{"compound": "tetragonal MnCu3As2(111) slab", "space_group": "P4mm", "method": "ML-r²SCAN", "workfunction [eV]": 4.65}
{"compound": "rhombohedral CrTa11N12(10-11) slab", "space_group": "R32", "method": "ML-r²SCAN", "workfunction [eV]": 4.31}
{"compound": "hexagonal Mn2Ga5Co6Mo3(20-21) slab", "space_group": "P-62m", "method": "ML-r²SCAN", "workfunction [eV]": 4.53}
{"compound": "Pd7Fe", "space_group": "Fm-3m", "system": "(111) surface", "method": "ML-r²SCAN", "workfunction [eV]": 5.04}